Surrogate-model predictions

## NiSi, I substituting Si and migrating via a Si vacancy, orthorhombic
ML-r2SCAN results
energy barrier for diffusion (excluding formation): 1.87 eV

## In2O3, interstitial Br [+3], bixbyite
surrogate r2SCAN results
migration barrier: 1.52 eV

## GaP, S in interstitial configuration in charge state -2, zinc-blende
ML-predicted HSE06 results
migration barrier: 1.19 eV

## rhombohedral LaAlO3, Pt_i in the 0 charge state
ML-estimated r2SCAN results
diffusion barrier: 1.44 eV